ML-r²SCAN+rVV10 predicts that Sr<sub>4</sub>SiAs<sub>4</sub> (space group P-43n) has a longitudinal sound speed of 4.52 km/s. ML-r²SCAN+rVV10 gives BaAgSeF (space group P4/nmm) a longitudinal sound speed of 3.71 km/s. ML-r2SCAN gives PrScPt<sub>2</sub>Ge (space group I-4m2) a longitudinal sound speed of 3.91 km/s. ML-r2SCAN gives Ni<sub>2</sub>ZrZn<sub>4</sub> (space group I4/mmm) a longitudinal sound speed of 5.28 km/s.